Estimated by a model fitted to DFT

Calculations on Fm-3m Ni(111) on C2/m In2Si2O7(110) with ML-estimated r2SCAN+rVV10 (remark: this method failed a lab check: work of separation) yield a work of separation of 1.53 J/m².
With ML-estimated r2SCAN+rVV10, we obtain for a SiSe₂(110)/AlInAs₂(001) [zincblende (100)] junction a work of separation of 0.29 J/m².
Calculations on a ScRh₃(100)/ZnGa₂Te₄(100) junction with ML-estimated r2SCAN+rVV10 (remark: this method failed a lab check: work of separation) yield a work of separation of 2.58 J/m².
With ML-estimated r2SCAN+rVV10, we obtain for a MgCu₂(100)/cubic CsPbBr₃(110) junction (remark: this method failed a lab check: work of separation) a work of separation of 0.73 J/m².